A fitted model's guesses for materials that may not exist (not simulated directly):

Compound & Space group & Case & Functional & Remark & Result \\
\hline
amorphous Lu oxynitride with 30% N & - & - & ML-DFT-r2SCAN & a learned potential made the glass & εs 18 \\
β-Co(111)/tetragonal InGaSb2(100) [zincblende (110)] & - & - & ML-r²SCAN+rVV10 with HSE06 band edges & this method failed a lab check & n-SBH -0.2 eV \\
LaPaO4 & Fd-3m, no. 227 & - & ML-DFT-HSE06 & - & estimated bandgap 4.7 eV \\
Ca2ZrF8 & C2, no. 5 & - & ML-DFT-r2SCAN & - & mh 10 m_e \\
GeSi & F-43m, no. 216 & Va_Ge center, at the allowed chemical potentials that minimize its formation energy & ML-r²SCAN with HSE06 band edges & further charges may be stable & defect formation energy at mid-gap 3.4 eV \\
CaCuN & P63/mmc & (10-12) surface, from the bulk band edges & ML-DFT-r2SCAN & - & E_vac − E_VBM 3.0 eV \\
Sr5V3O13 & P-6, no. 174 & - & ML-r²SCAN+rVV10 & - & me* 14 m_e \\
GaAl4P5 & Imm2, no. 44 & C_P center & ML-r²SCAN with HSE06 band edges & further charges may be stable & (0/-) level relative to the valence band maximum 0.1 eV \\
Cu3Au(111) in contact with HfN(001) & - & - & ML-r²SCAN+rVV10 & this method failed a lab check & ideal work of separation (W_sep) 2.7 J/m2 \\
Sc18Ga39Sb6Te13 & P-43m, no. 215 & - & ML-DFT-r2SCAN & - & average linear thermal expansion coefficient at 300 K 13 ×10⁻⁶ K⁻¹ \\
Ba2Mn2V13Zn2Ir4 & R3m, no. 160 & - & ML-DFT-r2SCAN & - & formation energy -0.2 eV per atom \\
F-43m InP(110) on P4/nmm SrHCl(001) & - & - & ML-r²SCAN+rVV10 & this method failed a lab check & separation work 0.3 J/m2 \\
MgSc2HfN4 & P1, no. 1 & - & ML-DFT-PBEsol & - & low-frequency dielectric constant 46 \\
C3NO6 & Pmc21 & - & ML-GW (G0W0@r²SCAN) & - & estimated bandgap 5.1 eV \\
Mn8Co5RhO & P63/mmc, no. 194 & - & ML-DFT-r2SCAN & - & bulk resistivity at room temperature 59 μΩ·cm \\
TiAl(101) in contact with V2O5(001) & - & - & ML-r²SCAN+rVV10 with HSE06 band edges & - & n-SBH 0.3 eV \\
amorphous Si0.6Nb0.4O2.2 on 4H-SiC & - & - & ML-r²SCAN with hybrid band edges & a learned potential made the glass; this method failed a lab check & conduction band discontinuity (insulator relative to the semiconductor) 0.7 eV \\
a-As28Sb20Se46Te6 & - & - & ML-r²SCAN+D3 & a learned potential made the glass & form. energy -0.1 eV per atom \\
Os(0001) on SrO-ended SrTiO3(001) (cubic perovskite structure) & - & - & ML-r²SCAN+rVV10 with HSE06 band edges & - & n-SBH 1.7 eV \\
Co2Ga6Be3AlSi4 & F-43m, no. 216 & - & ML-DFT-r2SCAN & - & bulk modulus B 117 GPa \\
Zn4LuGaO7 & P63/mmc, no. 194 & Zn diffusing interstitially, ion charge: 2, path: the easiest & ML-HSE06 on a learned potential's paths & - & barrier height for migration 0.8 eV \\
RbEuPO4 & Pnma, no. 62 & - & ML-DFT-HSE06 & - & estimated bandgap 3.2 eV \\
VSi2–diamond(110) interface & - & - & ML-r²SCAN with HSE06 band edges & this method failed a lab check & n-SBH 4.3 eV \\
La2AgAu3In4 & C2, no. 5 & - & ML-DFT-r2SCAN & - & formation energy -0.6 eV per atom \\
MgHgS2 & I-42d, no. 122 & neutral Va_Mg center, magnesium chemical potential at its upper limit & ML-r²SCAN+rVV10 & - & defect formation enthalpy ΔHf 5.6 eV \\
CaMn2F6 & Pbcn, no. 60 & - & ML-r²SCAN+U & - & formation energy -3.4 eV per atom \\
RbKZn2Sb2 & P-3m1 & (01-12) surface & an ML model of the study of adsorption in HSE06 (starting from r²SCAN's structures) & - & H adsorption energy (HSE06) 0.6 eV \\
Mg2Ni2Ge3 & C2/m & - & ML-DFT-r2SCAN & - & formation energy -0.2 eV per atom \\
a-AlSiBOxNy (Al:Si:B = 51:31:18, O:N = 95:5) & - & - & ML-r²SCAN+rVV10 & a learned potential made the glass & Young modulus 97 GPa \\
InAs0.8125Sb0.1875/In0.625Al0.375As0.75Sb0.25 on GaSb(001) & - & - & ML-HSE06 + SOC & this method failed a lab check & band offset VBM(first layer) − VBM(second layer) 0.1 eV \\
InGaAs (In fraction 0.5625)/CdSTe (Te fraction 0.0625) heterojunction on AlAs0.9375P0.0625(001) & - & - & ML-HSE06 + SOC & this method failed a lab check & band offset VBM(first layer) − VBM(second layer) 1.2 eV \\
BeAl4Te2Pt4S9 (210) surface & C2, no. 5 & - & ML-DFT-r2SCAN & - & E_vac − E_VBM 5.6 eV \\